Ba2P2O7 (Pnma) | ML-r2SCAN | electronic permittivity: 2.71
YZn5 (P6/mmm), (11-21) surface | ML-r2SCAN | surface energy: 1.29 J/m2
Sc3Zr3CoIn2 (P-62m, no. 189) | ML-PBEsol | shear modulus: 40.0 GPa
TiRh3 on Si(001) | ML-r2SCAN with HSE06 band edges (remark: this method failed a lab check) | electron barrier: 0.59 eV
amorphous aluminum zirconium oxynitride (Zr/(Al+Zr) = 0.16, N/(N+O) = 0.28) | ML-r2SCAN+rVV10 (remark: a learned potential made the glass) | formation energy: -2.71 eV/atom
ZnCrP2O7(12-1) surface (P2_1/c, no. 14) | ML-r2SCAN+U | surface energy: 0.69 J/m2
Ti2Ir6B (Fm-3m, no. 225) | ML-r2SCAN | shear modulus: 167 GPa
hexagonal Hf2S (10-12)/tetragonal BaO2 (001) interface | ML-r2SCAN+rVV10 with HSE06 band edges (remark: this method failed a lab check) | electron barrier: 1.94 eV